Surrogate-model predictions

According to ML-predicted HSE06, the Al-on-Zr substitution immediately neighbouring Si substituting for O in monoclinic ZrO2 (remark: shallow levels aren't counted) has a (-1/-2) level measured from the valence band maximum of 3.68 eV.
According to estimated HSE06, the Mg-on-Ga substitution immediately neighbouring a single C interstitial in wurtzite GaN (P63mc) (remark: shallow levels aren't counted) has a (+1/0) level measured from the valence band maximum of 1.69 eV.